Please note that all values here are machine-learned estimates of the indicated method's results, not actual calculations or measurements. Some random noise has been added.

According to estimated HSE06, the complex binding energy (sum of the two neutral formation energies minus that of the neutral pair) for a single F interstitial directly beside H on the O sublattice in rhombohedral LaAlO3 equals about 2.6 eV.
Note that the estimated HSE06 pair dissociation energy (energy needed to split the neutral pair into isolated neutral defects) for the As-on-Si substitution as a nearest neighbour of vanadium occupying one Si site in SiC (F-43m) is 1.0 eV.
The estimated HSE06 data give the pair binding strength (energy by which the neutral pair lies below its separate neutral constituents) for Pd at a site normally held by Sn in the first coordination shell of the Hf_Sn substitutional defect in rutile SnO2 as 0.8 eV.
For P on the W sublattice and F occupying one Se site side by side in bulk 2H-WSe2 (remark: all defects neutral), we find the estimated HSE06 pair binding energy to be 2.02 eV.
Density functional theory with estimated HSE06 puts the pair binding energy for a vacancy left by a missing F atom with one Bi atom in place of a host F atom as its nearest neighbour in CaF2 (remark: all defects neutral) at about 3.2 eV.
As for SnO2 containing interstitial Au and Ba substituting for Sn as nearest neighbours, the defect-pair binding energy (all species neutral, positive for attraction) with estimated HSE06 comes out at 2.4 eV.
The short answer is that the estimated HSE06 association energy (energy released on pairing, with all species neutral) for Sb occupying one Al site immediately neighbouring a single Se atom replacing O in θ-Al2O3 is about 0.2 eV.
In estimated HSE06, the neutral-pair binding energy (positive when the pair is more stable than its separate neutral parts) associated with GaP (F-43m) with the Na-on-Ga substitution sitting right next to the Ga vacancy is 1.6 eV.
For the nearest-neighbour pair of Au substituting for Ti and a vacancy left by a missing O atom in SrTiO3 (I4/mcm), we find the estimated HSE06 binding energy (neutral pair relative to its separate neutral parts, positive if bound) to be about 4.54 eV.
The association energy (energy released on pairing, with all species neutral) that estimated HSE06 assigns to the Si_As substitutional defect and substitutional O on the As site side by side in zinc-blende AlAs is about 1.9 eV.
Note on a defect pair in ZnS (F-43m) with Ca substituting for Zn next to an empty S lattice site: binding energy (energy released when two neutral defects form a neutral pair) with estimated HSE06 is about 1.4 eV.
For a single Sr atom replacing Te next to S substituting for Mo in monolayer MoTe2, the estimated HSE06 neutral binding energy (referenced to the two isolated neutral defects, positive if pairing is favoured) is 1.9 eV.
If estimated HSE06 is used for a complex of a single Ge atom replacing Zr and Te occupying one O site at nearest-neighbour separation in Hf0.5Zr0.5O2 in hafnia's polar orthorhombic form, with Hf and Zr in alternate (001) planes, the resulting binding energy (cost of moving the two defects far apart, all species neutral) is 2.8 eV.
Modelling a defect pair in monolayer MoSe2 with one N atom adsorbed on the sheet next to one B atom adsorbed on the sheet with estimated HSE06, one finds that the pair binding energy (neutral charge states, negative if unbound) is 2.1 eV.
Note on Y on the B sublattice and the Pt interstitial in adjacent positions in the cubic BN lattice: pair binding energy (energy of the isolated neutral defects minus that of the neutral pair) with estimated HSE06 is 1.3 eV.
